Neural-network predictions (not first-principles results):

1. amorphous niobium germanium oxide (Nb₀.₈₆Ge₀.₁₄O₂.₄₃): ML-r2SCAN with HSE06's shift (remark: a learned potential made the glass; this method failed a lab check) predicted Tauc band gap 4.21 eV
2. amorphous Sn-Te (47 at.% Te, balance Sn): ML-r2SCAN with HSE06's shift (remark: a learned potential made the glass; this method failed a lab check) predicted Tauc band gap 0.35 eV